Surrogate-model predictions

Im-3m Na(100) on F-43m SiC(100)
functional: surrogate r2SCAN+rVV10
remark: this method failed a lab check: work of separation
work of separation: 2.45 J/m²

Pm-3m TiRu(111) on R-3 BiI3(0001)
functional: surrogate r2SCAN+rVV10
remark: this method failed a lab check: work of separation
work of separation: 1.44 J/m²

I4/mmm Pa(110)/P-43m Cu3NbSe4(110)
functional: surrogate r2SCAN+rVV10
remark: this method failed a lab check: work of separation
work of separation: 2.04 J/m²

Fm-3m Pt(111)/I4/mmm Gd2BiO2(001)
functional: surrogate r2SCAN+rVV10
work of separation: 3.92 J/m²